# Values estimated by a neural network for materials that may not exist (not calculations)

With ML-DFT (r2SCAN), we obtain for rhombohedral Ag3Al14Be7Ba6 (R-3m, #166) an imaginary part of the interband dielectric function at 5 eV of 4.37.
Calculations on orthorhombic Ag3Ce4Na9F28 (C222, #21) with ML-DFT (r2SCAN) yield a total infrared absorption intensity of 8538 km/mol.
With ML-DFT (r2SCAN), we obtain for orthorhombic Al2CuSc (Pnma, #62) a ρλ figure of merit along the worst transport axis of 61 ×10⁻¹⁶ Ω m².
Calculations on spinel Rh2CdO4 with ML-DFT (r2SCAN) yield a heat capacity per unit mass at constant volume and 298 K of 0.342 J g⁻¹ K⁻¹.
Calculations on K6Os3Ir3O12(ZrO3)4 (C2/m) with ML-DFT (r2SCAN) yield a net magnetic moment μ of 0.001 μB/atom.
Calculations on V5MnAl2 (P-4m2) with ML-DFT (r2SCAN) yield a real part of the dielectric constant at a wavelength of 633 nm of 1.1.
With ML-DFT (r2SCAN), we obtain for Ba3Al5Cu3SiNi11 (R3m) a bare Drude plasma energy of 3.34 eV.
With ML-r2SCAN+U, we obtain for Ni16P7NO40 (R3m) a ρ of 4.60 g/cc.
With ML-DFT (r2SCAN), we obtain for monoclinic Zn2CaSe3 (Cc, #9) an atomisation energy per atom of 3.27 eV/atom.
With ML-DFT (r2SCAN), we obtain for orthorhombic CdMn2Mg33Y3 (Fmmm, #69) an imaginary part of the interband dielectric function at 3 eV of 7.78.
Calculations on monoclinic NpYLiS4 (P21, #4) with ML-r2SCAN and r2SCAN+rVV10 yield an optical polarizability of 23.4 Å³ per formula unit.
With ML-DFT (r2SCAN), we obtain for orthorhombic PdZnPt4Sc2 (Amm2, #38) an elastic stiffness C33 of 251 GPa.
With ML-r2SCAN+rVV10, we obtain for rhombohedral ZnCuTe2 (R3m, #160) an atomisation energy per atom of 2.94 eV/atom.
Calculations on Sc2Be3Nb6Al2V9 (Cmmm) with ML-DFT (r2SCAN) yield a ρ of 5.90 g/cc.
Calculations on rhombohedral MoZnMg2O6 (R3, #146) with ML-DFT (r2SCAN) yield a thin-film piezo coefficient e31f (max.) of 1.65 C/m2.
With ML-DFT (r2SCAN), we obtain for triclinic MgBa3Ge2O8 (P1, #1) (300 K) a phonon thermal conductivity of 1.33 W/mK.